ML-r²SCAN gives cubic intermetallic Ti6AuZn (space group No. 200) an intrinsic resistivity at 300 K of 62 μΩ-cm.
ML-PBEsol predicts that Sc2Ti5WN8 (space group P21/m) has an intrinsic resistivity at 300 K of 36.5 μΩ-cm.
ML-PBEsol predicts that monoclinic intermetallic Ti4Al6PbAu5 (space group No. 15) has an intrinsic resistivity at 300 K of 70 μΩ-cm.
ML-r²SCAN predicts that trigonal thallium niobium selenide (TlNb6Se8) (space group No. 147) has an intrinsic resistivity at 300 K of 258 μΩ-cm.
ML-PBEsol predicts that rhombohedral silver tantalum tungsten oxide (Ag2TaWO6) (space group No. 148) has an intrinsic resistivity at 300 K of 21.4 μΩ-cm.
ML-r²SCAN gives Ti4AgIn (space group P4/mmm) an intrinsic resistivity at 300 K of 40.1 μΩ-cm.
ML-PBEsol + spin-orbit coupling predicts that tetragonal Fe5HfPt4ScZr (space group No. 107) has an intrinsic resistivity at 300 K of 27.4 μΩ-cm.
ML-PBEsol + spin-orbit coupling predicts that hexagonal AgCu7Pd14Sb8W7 (space group No. 189) has an intrinsic resistivity at 300 K of 69 μΩ-cm.
ML-r²SCAN predicts that hexagonal intermetallic HfGaSn (space group No. 186) has an intrinsic resistivity at 300 K of 25.7 μΩ-cm.
ML-r²SCAN predicts that hexagonal intermetallic Hf6CuBi2 (space group No. 189) has an intrinsic resistivity at 300 K of 57 μΩ-cm.
ML-PBEsol gives Mg4MnTaN6 (space group C2) an intrinsic resistivity at 300 K of 87 μΩ-cm.
ML-r²SCAN predicts that orthorhombic AgAuGa2Pt2SiSn (space group No. 31) has an intrinsic resistivity at 300 K of 19.4 μΩ-cm.
ML-r²SCAN gives monoclinic FTb5Te5 (space group No. 12) an intrinsic resistivity at 300 K of 76 μΩ-cm.
ML-PBEsol gives tetragonal intermetallic Mg3Cu2Sn2Au6 (space group No. 123) an intrinsic resistivity at 300 K of 12.2 μΩ-cm.
ML-PBEsol + spin-orbit coupling gives cubic yttrium antimonide (YSb) (space group No. 225) an intrinsic resistivity at 300 K of 21.4 μΩ-cm.
ML-r²SCAN gives tetragonal intermetallic Al2NdIn (space group No. 123) an intrinsic resistivity at 300 K of 13.8 μΩ-cm.